# Properties predicted by machine learning for real and hypothetical materials (not first-principles results)

Crystal & Functional & Remark & Result \\
\hline
AlGaAs (Al content 93.75%)/AlGaP (Al content 31.25%) heterostructure on In$_{0.4375}$Ga$_{0.5625}$P(001) & ML-HSE06 + SOC & this method failed a lab check & ΔE$_v$ (first layer relative to the second layer) -0.01 eV \\
P-3m1 CaMg2N2(0001) on C2/m In2Ge2O7(010) & ML-r²SCAN+rVV10 with HSE06 band edges & - & ΔE$_v$ (film relative to the substrate) 3.10 eV \\